(101̄0) Au₄PCl surface (space group P3) by ML-RPBE -> adsorption energy of H by RPBE -0.01 eV
Ge (100)/CaSe (100) by ML-r²SCAN+rVV10 with HSE06 band edges -> valence offset (film less substrate) 1.88 eV
Pnma GeS(001) on Fd-3m Ge(110) by ML-r²SCAN+rVV10 with HSE06 band edges -> valence offset (film less substrate) -0.82 eV
Na₉ScMo₆O₂₄ (space group Pnnm) by ML-r2SCAN -> bulk modulus 37.2 GPa
(011̄) Mg₈Cd₃ZnSe₁₂ surface (space group P1) by ML-r2SCAN -> surface energy 0.48 J/m²
In0.1875Ga0.8125As/Zn0.3125Cd0.6875S0.4375Se0.5625 on In0.625Ga0.375As(110) by ML-HSE06+SOC (remark: this method failed a lab check) -> electron barrier from the first layer into the second 0.20 eV
(001) NpAsS surface (space group P2₁/m) by ML-RPBE -> adsorption energy of H by RPBE 0.60 eV
GdIr3Si2 (space group P6/mmm), (10-12) surface by ML-r2SCAN -> surface energy 1.95 J/m²